Machine-learning estimates for materials that may not exist.

compound, symmetry, case, theory, remark, result
NH4TlF4, I41/a, -, ML-r2SCAN+rVV10, -, ΔH_f -1.44 eV per atom
intermetallic Mn5Zn3, C2/c, "Vac_Mn migration, path: the easiest", ML-r2SCAN on a learned potential's paths, -, activation energy for migration 0.75 eV
V3Ir–N-terminated diamond(001) interface, -, -, ML-r2SCAN with HSE06 band edges, this method failed a lab check, electron Schottky barrier 3.29 eV
intermetallic BaMg4In2, P42/mnm, -, ML-r2SCAN, -, ΔH_f -0.28 eV per atom
barium nickel tungstate (Ba2NiWO6), R3m, -, ML-r2SCAN+U, without LO-TO splitting, highest optical phonon frequency at Γ 831 1/cm
C, P63/mmc, dilute Ni solute, ML-r2SCAN+rVV10, -, heat of solution with respect to the pure elemental solute 5.54 eV
Sr22ZrB6N22, P1, -, ML-r2SCAN, -, estimated band-gap energy 1.09 eV
Sc8P3Se4, C2/m, -, ML-r2SCAN, -, ΔH_f -1.69 eV per atom
BeSiAs2, I-42d, "vacant beryllium site, growth conditions giving the lowest defect formation energy", ML-r2SCAN with HSE06 band edges, further charges may be stable, formation energy with the Fermi level at midgap 1.63 eV
La3HfO(OH)11, P1, -, ML-HSE06, -, estimated band-gap energy 5.59 eV
silicon diarsenide (SiAs2), Pa-3, (1 0 0) surface plane, "ML-BEEF-vdW, on RPBE's structures", -, adsorption energy ΔE_Cl calculated with the BEEF-vdW functional -0.49 eV
intermetallic VIrCuGa, F-43m, -, ML-r2SCAN, without LO-TO splitting, highest optical phonon frequency at Γ 244 1/cm
thallium sodium iridium oxide (Tl2Na2IrO4), C2/m, -, ML-r2SCAN, -, m_h* 3.4 m_e
La4HfZn2Pd, Pma2, -, ML-r2SCAN, -, bulk resistivity at room temperature 151 μΩ cm
intermetallic Ca2In3, Fdd2, (0 1 0) surface plane, ML-r2SCAN+rVV10, -, specific surface energy 0.83 J m-2
Zr2Pd, I4/mcm, -, ML-r2SCAN+rVV10, -, K_0 133 GPa